cubic ZrO2(110) deposited on Sr2Ta2O7(010)
functional: ML-r²SCAN+rVV10
remark: this method failed a lab check
work of separation: 1.40 J/m²

Sb2Se3(100) deposited on MgB9N(10-11)
functional: ML-r²SCAN+rVV10
remark: this method failed a lab check
work of separation: 1.50 J/m²

I4/mmm Ba2PbO4(001) on I-42d AgAlS2(101)
functional: ML-r²SCAN+rVV10
remark: this method failed a lab check
work of separation: 1.12 J/m²

I-42d CuGaSe2(101) on Immm Li2PdO2(001)
functional: ML-r²SCAN+rVV10
remark: this method failed a lab check
work of separation: 0.46 J/m²